Estimated by a model fitted to DFT

ML-r²SCAN+rVV10 gives P63mc AlN(11-20) on C2/c BiO2(100) a work of separation (WoS) of 1.7 J/m².
ML-r²SCAN+rVV10 predicts that the LaMg₃ (100)/V (100) interface has a work of separation (WoS) of 2.3 J/m².
ML-r²SCAN+rVV10 predicts that the Pd₄Se (110)/SrNb₂O₆ (010) interface (remark: this method failed a lab check: work of separation) has a work of separation (WoS) of 1.2 J/m².
ML-r²SCAN+rVV10 gives the SrPd₅ (10-10)/Rh (100) interface a work of separation (WoS) of 3.6 J/m².
ML-r²SCAN+rVV10 predicts that the AlB2-type YSi₂ (10-11)/CaF₂ (110) interface (remark: this method failed a lab check: work of separation) has a work of separation (WoS) of 0.7 J/m².
ML-r²SCAN+rVV10 gives R-3m KNdTe2(10-14) on Ibam Ba2ZnAs2(010) a work of separation (WoS) of 0.6 J/m².
ML-r²SCAN+rVV10 predicts that the Ir (111)/CaZrO₃ (001) interface (remark: this method failed a lab check: a work of adhesion's change between two substrates) has an interfacial cleavage energy of 1.5 J/m².
ML-r²SCAN+rVV10 gives the K₂S (111)/tetragonal HfO₂ (100) interface a work of separation (WoS) of 0.6 J/m².
ML-r²SCAN+rVV10 gives Cmcm YGe3(010) on P63/mmc MnSb(10-10) a work of separation (WoS) of 1.8 J/m².
ML-r²SCAN+rVV10 gives P4/mmm PdHg(111) on P63/mmc Ru2B3(10-10) a work of separation (WoS) of 2.9 J/m².
ML-r²SCAN+rVV10 predicts that the Ag (111)/KLaO₂ (0001) interface (remark: this method failed a lab check: work of separation) has a work of separation (WoS) of 0.4 J/m².
ML-r²SCAN+rVV10 gives the Ir₃Ge₇ (110)/PbF₂ (110) interface (remark: this method failed a lab check: work of separation) a work of separation (WoS) of 1.1 J/m².
ML-r²SCAN+rVV10 gives P213 PdGa(100) on P63/mmc Ti3AlC2(0001) a work of separation (WoS) of 3.7 J/m².
ML-r²SCAN+rVV10 predicts that the cubic C (110)/SnS₂ (0001) interface has a work of separation (WoS) of 0.6 J/m².
ML-r²SCAN+rVV10 predicts that the ScNbO₄ (010)/Sr₂B₂O₅ (100) interface has a work of separation (WoS) of 0.8 J/m².
ML-r²SCAN+rVV10 gives Pnma CaH2(001) on R-3m RbTmO2(0001) a work of separation (WoS) of 0.3 J/m².
ML-r²SCAN+rVV10 predicts that the Zr₃AlN (010)/LaScO₃ (001) interface (remark: this method failed a lab check: work of separation) has a work of separation (WoS) of 2.2 J/m².
ML-r²SCAN+rVV10 gives the Rh (111)/CoGa (111) interface a work of separation (WoS) of 4.3 J/m².
ML-r²SCAN+rVV10 gives the Ti₂C (111)/CaTe (100) interface (remark: this method failed a lab check: work of separation) a work of separation (WoS) of 1.5 J/m².
ML-r²SCAN+rVV10 gives the LaZn (110)/ZrMo₂ (110) interface a work of separation (WoS) of 3.2 J/m².
ML-r²SCAN+rVV10 predicts that the CuZn (110)/Pt-ended PtCoO₂ (0001) interface (remark: this method has passed no lab check, and failed one on pairs that react) has an interfacial cleavage energy of 4.8 J/m².
ML-r²SCAN+rVV10 gives the CaS (100)/AgScSe₂ (10-10) interface a work of separation (WoS) of 0.5 J/m².
ML-r²SCAN+rVV10 gives the SrAg₅ (0001)/Nd (0001) interface a work of separation (WoS) of 2 J/m².
ML-r²SCAN+rVV10 gives Im-3m Li(111) on Pm-3m Ti3AlC(100) a work of separation (WoS) of 1.7 J/m².
ML-r²SCAN+rVV10 predicts that C2/c SnNb2O6(100) on P-3m1 BaMg2Sb2(0001) has a work of separation (WoS) of 0.5 J/m².
ML-r²SCAN+rVV10 predicts that the TiSi (001)/cubic ZnS (111)A interface (remark: this method failed a lab check: work of separation) has a work of separation (WoS) of 1.4 J/m².
ML-r²SCAN+rVV10 gives the TiTe₂ (0001)/bcc W (100) interface a work of separation (WoS) of 2.2 J/m².
ML-r²SCAN+rVV10 gives the YGe (010)/Sb₂S₃ (100) interface (remark: this method failed a lab check: work of separation) a work of separation (WoS) of 1.4 J/m².
ML-r²SCAN+rVV10 predicts that the Rh (111)/Zr-ended CaZrO₃ (010) interface (remark: this method failed a lab check: a work of adhesion's change between two substrates) has an interfacial cleavage energy of 1.7 J/m².
ML-r²SCAN+rVV10 predicts that the Cr₂AlC (0001)/Na₂HgO₂ (001) interface (remark: this method failed a lab check: work of separation) has a work of separation (WoS) of 0.6 J/m².
ML-r²SCAN+rVV10 predicts that the Sc₅Si₃ (0001)/FeNi (001) interface has a work of separation (WoS) of 3.6 J/m².
ML-r²SCAN+rVV10 gives the PdCoO₂ (01-12)/LaMg₃ (111) interface a work of separation (WoS) of 3.1 J/m².